{"compound": "Cr(100)/Ca4P2O(001) contact", "method": "ML-r²SCAN+rVV10 with HSE06 band edges", "remark": "this method failed a lab check", "n-type Schottky barrier [eV]": 0.0}
{"compound": "C7H15IN2O", "space_group": "P21", "method": "ML-r²SCAN+rVV10", "hole eff. mass [m_e]": 9}
{"compound": "Sm11Ni4In9", "space_group": "Cmmm", "system": "neutral Ni vacancy, Ni-rich", "method": "ML-r2SCAN", "E_f [eV]": 0.7}
{"compound": "Ba3ZrZnCd2O(0 0 1) slab", "space_group": "P4", "method": "ML-r2SCAN", "work function φ [eV]": 2.0}
{"compound": "TaO2(100)/YScO3(001) contact", "method": "ML-r²SCAN+rVV10 with HSE06 band edges", "remark": "this method failed a lab check", "n-type Schottky barrier [eV]": 2.3}
{"compound": "TiSi2(001) (Fddd) on a ScAuSn(110) substrate", "method": "ML-r²SCAN+rVV10", "remark": "this method failed a lab check", "ideal work of separation [J/m^2]": 2.5}
{"compound": "Ga3Te3I", "space_group": "Pnma", "system": "interstitial Te, in the growth that favours it most", "method": "ML-r²SCAN+rVV10 with HSE06 band edges", "remark": "further charges may be stable", "midgap formation energy [eV]": 1.7}
{"compound": "GdPd2Ga", "space_group": "Fm-3m", "system": "neutral Ga vacancy, Ga-rich", "method": "ML-r2SCAN", "E_f [eV]": 1.8}
{"compound": "LaAgSn4Au6", "space_group": "R-3m", "method": "ML-r²SCAN+rVV10", "predicted band gap [eV]": 0.0}
{"compound": "Al0.125Ga0.875Sb/Cd0.75Mg0.25Se on InP(001)", "method": "ML-HSE06 + SOC", "remark": "this method failed a lab check", "conduction band lineup (Cd0.75Mg0.25Se measured from Al0.125Ga0.875Sb) [eV]": -0.7}
{"compound": "AgAsSe", "space_group": "Pnma", "system": "neutral vacant silver site (Va_Ag), in the silver-rich limit", "method": "ML-r2SCAN", "E_f [eV]": 0.2}
{"compound": "Zn8As2AuS12", "space_group": "P21", "method": "ML-r2SCAN", "electron band mass [m_e]": 4}
{"compound": "ThRu2Os2As10P2", "space_group": "C2/m", "method": "ML-r2SCAN", "hole eff. mass [m_e]": 0.6}
{"compound": "a-Al2O3 with a Re3Bi overlayer", "method": "ML-r2SCAN", "remark": "a learned potential made the glass; this method failed a lab check", "effective metal work function [eV]": 4.4}
{"compound": "interface of SrHf0.5Ti0.5O3 with KNbO3, pseudomorphic on GdScO3(001)", "method": "an ML model of a dielectric-dependent hybrid + SOC", "remark": "this method failed a lab check", "conduction band lineup (KNbO3 measured from SrHf0.5Ti0.5O3) [eV]": -1.6}
{"compound": "glassy Fe-B-Co (16 at.% B and 4 at.% Co, balance Fe)", "method": "ML-r2SCAN", "remark": "a learned potential made the glass", "mass density ρ_m [g cm⁻³]": 7.5}
{"compound": "tantalum titanium oxide glass (Ta0.51Ti0.49O2.255)", "method": "ML-r2SCAN", "remark": "a learned potential made the glass", "static relative permittivity": 24}
{"compound": "In0.125Ga0.875As/AlAs0.125Sb0.875 on InP(110)", "method": "ML-HSE06 + SOC", "remark": "this method failed a lab check", "valence band lineup (In0.125Ga0.875As measured from AlAs0.125Sb0.875) [eV]": -0.3}
{"compound": "Y2OSe2", "space_group": "Pnma", "method": "ML-r2SCAN", "predicted band gap [eV]": 2.1}
{"compound": "yttrium silver chloride YAg3Cl6", "space_group": "C2/m", "method": "ML-HSE06", "predicted band gap [eV]": 3.9}
{"compound": "Fr2PoO3", "space_group": "P-3", "method": "ML-r²SCAN+rVV10", "electron band mass [m_e]": 1.3}
{"compound": "SrO(100) on NdSF(001)", "method": "ML-r²SCAN+rVV10 with HSE06 band edges", "remark": "4f levels left out", "valence band lineup (SrO measured from NdSF) [eV]": 1.2}
{"compound": "YRh in contact with F-terminated diamond(110)", "method": "ML-r²SCAN with HSE06 band edges", "remark": "this method failed a lab check", "n-type Schottky barrier [eV]": 0.9}
{"compound": "Zr10As3P3N", "space_group": "F-43m", "method": "ML-r2SCAN", "room-temperature resistivity [μΩ-cm]": 153}
{"compound": "amorphous Si50K31P19 oxide", "method": "ML-r²SCAN+rVV10", "remark": "a learned potential made the glass", "mass density ρ_m [g cm⁻³]": 2.3}
{"compound": "TiGe2 on GaN(10-10)", "method": "ML-r²SCAN with HSE06 band edges", "remark": "this method failed a lab check", "n-type Schottky barrier [eV]": 0.5}
{"compound": "Sr3Fe3SbRu2O14", "space_group": "P321", "system": "at 300 K", "method": "ML-r²SCAN+U", "phonon thermal conductivity of the isotopically pure crystal [W/m-K]": 1.5}
{"compound": "amorphous Zn63Sc24Hf13 oxide", "method": "ML-r²SCAN with HSE06's shift", "remark": "a learned potential made the glass; this method failed a lab check", "predicted optical band gap (Tauc) [eV]": 3.6}
{"compound": "P-3m1 HfS2(0001) on P21/c La2SiO5(010)", "method": "ML-r²SCAN+rVV10", "remark": "this method failed a lab check", "ideal work of separation [J/m^2]": 0.4}
{"compound": "Tl(10-10)–monolayer WSSe (Se side down) interface", "method": "ML-r²SCAN+rVV10", "unrelaxed work of separation W_sep [J/m^2]": 0.4}
{"compound": "PuNi2Ga intermetallic", "space_group": "P63/mmc", "system": "(10-11)-oriented surface", "method": "ML-RPBE", "adsorption energy of atomic sulfur at the GGA-RPBE level [eV]": -2.3}
{"compound": "SbSF", "space_group": "C2/m", "system": "300 K", "method": "ML-r²SCAN+rVV10", "phonon thermal conductivity of the isotopically pure crystal [W/m-K]": 2.3}